Task: estimate the ML-r2SCAN result for amorphous Fe61B31W8 (remark: a learned potential made the glass).
Answer: energy of formation from the elements 0.02 eV/atom

Task: estimate the ML-r2SCAN+rVV10 result for amorphous Si67Zr22Al11 oxide (remark: a learned potential made the glass).
Answer: energy of formation from the elements -3.11 eV/atom